Estimated by a model fitted to DFT

formula  method  remark  work of separation [J m-2]
Im-3m Li(111) on R-3m BaTiF6(11-20)  ML-estimated r2SCAN+rVV10  this method failed a lab check: work of separation  1.45
Pm-3m TlBr(110) with a Pm-3m NiAl(110) overlayer  ML-estimated r2SCAN+rVV10  this method failed a lab check: work of separation  0.59
P-62m Pd2Si(11-21) with a P6/mmm NbAu2(10-10) overlayer  ML-estimated r2SCAN+rVV10  -  3.88
Fd-3m Ca2Ta2O7(100) with a C2221 Y3TaO7(010) overlayer  ML-estimated r2SCAN+rVV10  -  1.65